monoclinic Zr2SiSn9Ge2 in #4 / ML-r2SCAN+rVV10, quasi-harmonic to first order / mean linear thermal expansion at 300 K by r2SCAN 10.1 10⁻⁶/K
triclinic C12H20OS4 in #2, Te-for-S substitution / an ML model of the study of a defect (r2SCAN, against HSE06's band edges, with one trapped carrier's self-interaction removed) (remark: further charges may be stable) / defect's formation energy in mid-gap, under the growth that favours it 0.47 eV
rhombohedral PbSiO3 in #167 / ML-HSE06 / estimated band gap 3.56 eV
tetragonal Ba6Ca7Te2W6 in #139 / ML-r²SCAN / resistivity at 300 K 88 μΩ cm
triclinic Mo3(AsO4)2 in #2 / ML-r2SCAN+U / mean electron mass 2.68 electron masses
monoclinic AgZnBr3 in #12, 300 K / ML-r2SCAN+rVV10 / isotopically pure lattice thermal conductivity 0.39 W/(m K)
amorphous Si85Ta15 oxide / ML-HSE06 (remark: a learned potential made the glass) / estimated gap with tail states 5.67 eV
monoclinic ZnRh2SiS6 in #14, Ge-for-Si substitution / ML-HSE06 (remark: further charges may be stable) / transition level above valence band (+1/0) 0.01 eV
Mg2Rh3Bi in P-3m1 / ML-r²SCAN / bulk modulus 141 GPa
tetragonal Hg2GeS4 in #121 / ML-r²SCAN / mean lattice thermal conductivity with one isotope of each element at 300 K by the Boltzmann equation in r2SCAN 0.69 W/(m K)
tetragonal TmBi2O4I in #123, (104) facet, from the bulk band edges / ML-r²SCAN (remark: 4f levels left out) / ionization potential 5.83 eV
monoclinic Zn8WSe7O32 in #5 / ML-r2SCANh / energy of formation -1.11 eV per atom
tetragonal IrO2 (100)/cubic KMgF3 (100) / ML-r2SCAN+rVV10 (remark: this method failed a lab check) / work of separation 1.03 J/m²
Bi-II, Mn in dilute solid solution / ML-r2SCAN+rVV10 / heat of solution from its element 0.73 eV
cubic PbS (100)/orthorhombic MgTe2O5 (010) / ML-r2SCAN+rVV10 (remark: this method failed a lab check) / work of separation 0.43 J/m²
AlSb/Hg0.5Zn0.5Te on GaSb(001) / ML-HSE06+SOC (remark: this method failed a lab check) / hole barrier from the first layer into the second -0.09 eV